Learned estimates of DFT results for real and hypothetical materials (not first-principles results):

[ML-r2SCAN meta-GGA] tetragonal NiPd5Zn4(210) (#123): work function = 4.47 eV